# A fitted model's guesses for possibly hypothetical materials (not simulated directly)

Calculations on melt-quenched amorphous Fe–Ti–Ta (56 at.% Fe, 35 at.% Ti and 9 at.% Ta) with ML-r2SCAN (remark: a learned potential made the glass) yield a mass density ρm of 7.6 g/cc. Calculations on a Ni-on-Ge substitution in dicalcium germanate (I4/mmm, no. 139) with ML-HSE06 (remark: further charges may be stable) yield a charge-state transition level (0/-) referenced to the VBM of 1.3 eV.